Si₄TiSn₃O₁₆ in Immm was studied in ML-DFT-r2SCAN, where its bulk elastic modulus equals 222 GPa.